# ML estimates for real and hypothetical materials

Pr2Zr5Pd3Pt4 [Amm2]
functional: ML-r²SCAN
ħω_p: 2.85 eV

AlCu$_{4}$Zn$_{2}$La intermetallic [#166]
functional: ML-r²SCAN
ħω_p: 5.41 eV

ordered ScIn$_{0.2}$Ga$_{0.8}$ [#123]
functional: ML-r²SCAN
ħω_p: 3.32 eV

Fe2IrGa [F-43m]
functional: ML-r²SCAN
ħω_p: 5.73 eV

YPt$_{3}$Al$_{2}$ intermetallic [#74]
functional: ML-r2SCAN+rVV10
ħω_p: 4.28 eV

Mg$_{6}$NiPt$_{5}$ intermetallic [#71]
functional: ML-r²SCAN
ħω_p: 6.13 eV

BaCo$_{2}$Al$_{5}$ intermetallic [#71]
functional: ML-r²SCAN
Drude plasma frequency calculated with r2SCAN: 3.65 eV

Y3N4B4Ta3 [I4/mmm]
functional: ML-r²SCAN
ħω_p: 4.04 eV